These calculated values have been blurred a little, so none is exact

We ran approximate r2SCAN on Br_i, q = -1 in SiC [F-43m] (3C) (remark: The final single points moved r2SCAN's barrier by -0.14 eV, so it depends on the k-points, or on which electronic state a run finds) and found that its diffusion barrier (in all three dimensions) is 1.21 eV.